Predictions of a model fitted to DFT (not first-principles results):

According to ML-r2SCAN+rVV10, Rb4KTl3Cl8 in R-3m has an energy separation ΔE to the next valence band of 0.000 eV.
According to ML-r2SCAN+rVV10, MgAl2Se4 in R-3m has an estimated bandgap volume deformation potential αV of -2.69 eV.